These calculated values have been blurred a little, so none is exact

{"compound": "germanium", "system": "P occupying one Ge site next to the In-on-Ge substitution", "method": "approximate HSE06", "complex binding energy, In_Ge(-1) + P_Ge(+1) → In_Ge–P_Ge(0) [eV]": 1.02}
{"compound": "α-Al2O3", "system": "complex of fluorine on the oxygen site and a La_Al substitution", "method": "approximate HSE06", "energy released by the reaction F_O(+1) + La_Al(0) → F_O–La_Al(+1) [eV]": 0.28}
{"compound": "quartz-type GeO2", "system": "complex of Hf at a Ge site and Hf on the Ge site", "method": "approximate HSE06", "fixed-charge binding energy for Hf_Ge(0) + Hf_Ge(+1) → Hf_Ge–Hf_Ge(+1) [eV]": 0.89}
{"compound": "Hf0.5Zr0.5O2 in hafnia's polar orthorhombic form, with Hf and Zr in alternate (001) planes", "system": "Y_Zr substitutional defect directly beside La on the Zr sublattice", "method": "approximate HSE06", "remark": "the host may rearrange around La_Zr–Y_Zr(+1); the host may rearrange around La_Zr(+1)", "fixed-charge binding energy for La_Zr(+1) + Y_Zr(0) → La_Zr–Y_Zr(+1) [eV]": 0.52}
{"compound": "hexagonal La2O3", "system": "Al_La substitutional defect and an interstitial O atom on neighbouring sites", "method": "approximate HSE06", "energy lowering upon pairing, Al_La(+1) + O_i(0) → Al_La–O_i(+1) [eV]": 0.32}
{"compound": "monoclinic ZrO2", "system": "Ge_Zr-N_O complex", "method": "approximate HSE06", "binding energy for Ge_Zr(0) + N_O(+4) → Ge_Zr–N_O(+4) [eV]": 1.48}
{"compound": "cuprite (Cu2O)", "system": "nitrogen replacing an oxygen atom next to substitutional sodium on the copper sublattice", "method": "approximate HSE06", "binding energy (positive if they attract) (N_O(0) + Na_Cu(0) → N_O–Na_Cu(0)) [eV]": -0.26}
{"compound": "wurtzite AlN", "system": "substitutional Zn on the Al site next to Y substituting for Al", "method": "approximate HSE06", "energy gain upon Y_Al(0) + Zn_Al(+1) → Y_Al–Zn_Al(+1) [eV]": 0.45}
{"compound": "zircon-type ZrSiO4", "system": "1NN complex of a vacancy left by a missing O atom with N occupying one O site", "method": "approximate HSE06", "fixed-charge binding energy (q = -1) [eV]": 0.35}
{"compound": "monoclinic HfO2", "system": "O interstitial beside an O atom at an interstitial site", "method": "approximate HSE06", "complex binding energy for total charge -2 [eV]": 0.29}
{"compound": "4H-SiC", "system": "complex of the Sc_Si substitutional defect and F at a site normally held by C at nearest-neighbour separation", "method": "approximate HSE06", "equilibrium binding energy at mid-gap [eV]": 1.99}
{"compound": "β-Ga2O3", "system": "Zr_Ga-V_Ga pair", "method": "approximate HSE06", "remark": "Zr_Ga–v_Ga can rearrange into a lower defect; v_Ga can rearrange into a lower defect", "binding energy of the complex formed via Zr_Ga(+1) + v_Ga(-3) → Zr_Ga–v_Ga(-2) [eV]": 1.08}
{"compound": "alpha-quartz SiO2", "system": "substitutional S on the O site adjacent to a single Hf atom replacing Si", "method": "approximate HSE06", "remark": "the host may rearrange around Hf_Si–S_O(+2); S_O(+2) may not be converged; the host may rearrange around S_O(+2)", "binding energy for Hf_Si(0) + S_O(+2) → Hf_Si–S_O(+2) [eV]": 1.84}
{"compound": "wurtzite ZnO", "system": "Cl_O-N_O pair", "method": "approximate HSE06", "binding energy (attraction positive) for Cl_O(+1) + N_O(0) → Cl_O–N_O(+1) [eV]": 0.36}
{"compound": "diamond cubic Si", "space_group": "Fd-3m", "system": "Ge on Si's site next to interstitial O", "method": "approximate HSE06", "binding energy with pair and constituents neutral [eV]": 0.18}
{"compound": "crystalline InGaZnO4, with Ga and Zn ordered in rows", "system": "Li_Zn-F_i complex", "method": "approximate HSE06", "remark": "Li_Zn–F_i(+2) can rearrange into a lower defect; Li_Zn–F_i can rearrange into a lower defect; F_i can rearrange into a lower defect", "complex binding energy with E_F at the valence band's top [eV]": 0.34}
{"compound": "cubic Y2O3", "space_group": "Ia-3", "system": "zirconium at an yttrium site next to a V_O vacancy", "method": "approximate HSE06", "binding energy of the complex formed via Zr_Y(-1) + v_O(-1) → Zr_Y–v_O(-2) [eV]": 0.3}
{"compound": "cubic diamond (C)", "system": "nearest-neighbour pair of the C interstitial and the Al_C substitutional defect", "method": "approximate HSE06", "stabilization energy of the pair in Al_C(-1) + C_i(0) → Al_C–C_i(-1) [eV]": 1.65}
{"compound": "bulk 2H-MoS2", "system": "1NN complex of the S monovacancy with a single W atom replacing Mo", "method": "approximate HSE06", "complex binding energy, W_Mo(0) + v_S(0) → W_Mo–v_S(0) [eV]": 0}
{"compound": "2H-WSe2", "space_group": "P63/mmc", "system": "H interstitial directly beside H at an interstitial site", "method": "approximate HSE06", "binding energy in the neutral charge state [eV]": 1.35}
{"compound": "bixbyite In2O3", "system": "Sn_In-Zn_In pair", "method": "approximate HSE06", "binding energy of the complex formed via Sn_In(+1) + Zn_In(-1) → Sn_In–Zn_In(0) [eV]": 0.22}
{"compound": "HfSiO4", "space_group": "I41/amd", "system": "substitutional F on the O sublattice next to N on the O site", "method": "approximate HSE06", "remark": "the host may rearrange around F_O–N_O(-2); the host may rearrange around F_O(-1)", "binding energy at E_F = the conduction band's bottom [eV]": -0.18}
{"compound": "zinc-blende GaP", "system": "silicon atom occupying a gallium site beside a N_P substitution", "method": "approximate HSE06", "Fermi-level-dependent binding energy at the valence band's top [eV]": 0.51}
{"compound": "ZB InP", "system": "S on P's site next to Se on P's site", "method": "approximate HSE06", "binding energy (positive if they attract) (S_P(+1) + Se_P(+1) → S_P–Se_P(+2)) [eV]": -0.44}
{"compound": "zinc-blende SiGe", "space_group": "F-43m", "system": "As on Si's site next to Ga on Si's site, an ordered alloy", "method": "approximate HSE06", "remark": "As_Si–Ga_Si(0) can rearrange into a lower defect", "neutral complex dissociation energy [eV]": 1.06}